hexagonal LaTi₃Ag₂ (space group P6/mmm, #191) by ML-r²SCAN => solar energy absorption of an opaque layer 39.2 %
orthorhombic ZrGe₂Zn (space group Fmmm, #69) by ML-r²SCAN => solar energy absorption of an opaque layer 40.6 %